Machine-learning estimates, not calculations

the KO(110) [Cmce]/Ca3WO6(10-1) [P21/c] interface was studied in ML-predicted r2SCAN+rVV10, where its work of interfacial separation equals 0.8 J/m2.